Surrogate-model predictions

When W on B's site next to interstitial H in BN [F-43m] is calculated with ML-estimated HSE06, the complex binding energy (energy released on pairing) for EF at the VBM is -1.45 eV. When a Se(As)-Sn(Ga) pair in ZB GaAs is calculated with ML-estimated HSE06, the complex binding energy (energy released on pairing) for Se(As)^+ + Sn(Ga)^+ + 2 e⁻ -> (Se(As)–Sn(Ga))^0 is 0.16 eV. When an Al(Si)-Mn(Si) pair in beta-Si3N4 is calculated with ML-estimated HSE06, the complex binding energy (energy released on pairing) for Al(Si)^- + Mn(Si)^2- -> (Al(Si)–Mn(Si))^3- is -1.2 eV. We ran ML-HSE06 on a Fe(Ga)-Sc(Ga) pair in β-Ga2O3 [C2/m, #12] and found that its complex binding energy (energy released on pairing) for Fe(Ga)^0 + Sc(Ga)^0 -> (Fe(Ga)–Sc(Ga))^0 is 0.03 eV. We ran ML-HSE06 on S on O's site next to Si on O's site in α-quartz GeO2 [P3121] and found that its complex binding energy (energy released on pairing) for S(O)^0 + Si(O)^- -> (S(O)–Si(O))^- is 0.89 eV. When an In(Si)-V(Si) pair in zinc-blende SiGe [F-43m, #216] (atomically ordered alloy) is calculated with surrogate HSE06, the complex binding energy (energy released on pairing) for In(Si)^- + V(Si)^- -> (In(Si)–V(Si))^2- is 0.05 eV. We ran estimated HSE06 on a Cl(O)-Cu(i) pair in α-Al2O3 and found that its complex binding energy (energy released on pairing) for Cl(O)^+ + Cu(i)^2+ -> (Cl(O)–Cu(i))^3+ is -0.49 eV. We ran ML-HSE06 on a Ca(Ga)-W(Ga) pair in wurtzite GaN [P6_3mc, #186] and found that its complex binding energy (energy released on pairing) for Ca(Ga)^- + W(Ga)^2+ -> (Ca(Ga)–W(Ga))^+ is 1.15 eV. When a Li(i)-Na(i) pair in wurtzite BeO [P6_3mc, #186] is calculated with ML-predicted HSE06, the complex binding energy (energy released on pairing) for EF at the VBM is -0.66 eV. When a B(Zr)-K(i) pair in monoclinic ZrO2 [P2_1/c, #14] is calculated with ML-predicted HSE06, the complex binding energy (energy released on pairing) for neutral pair from neutral constituents is 5.39 eV. When a C(Si)-Co(i) pair in diamond cubic Si [Fd-3m, #227] is calculated with ML-predicted HSE06, the complex binding energy (energy released on pairing) for C(Si)^0 + Co(i)^+ -> (C(Si)–Co(i))^+ is -0.11 eV. When a Na(Hf)-O(i) pair in monoclinic HfO2 is calculated with ML-HSE06, the complex binding energy (energy released on pairing) for Na(Hf)^3- + O(i)^0 -> (Na(Hf)–O(i))^3- is 0.77 eV. We ran estimated HSE06 on a Ga(Sb)-Li(i) pair in GaSb-I and found that its complex binding energy (energy released on pairing) for neutral pair from neutral constituents is 1.12 eV. We ran surrogate HSE06 on a Sr(O)-Co(i) pair in tetragonal SrTiO3 [I4/mcm, #140] and found that its complex binding energy (energy released on pairing) for Sr(O)^0 + Co(i)^+ -> (Sr(O)–Co(i))^+ is 0.41 eV. When Al on Sn's site next to Mg on Sn's site in α-SnO [P4/nmm] is calculated with surrogate HSE06, the complex binding energy (energy released on pairing) for EF at midgap is 0.28 eV. When a Li(i)-Li(i) pair in c-In2O3 is calculated with estimated HSE06, the complex binding energy (energy released on pairing) for Li(i)^+ + Li(i)^+ -> (Li(i)–Li(i))^2+ is -0.2 eV.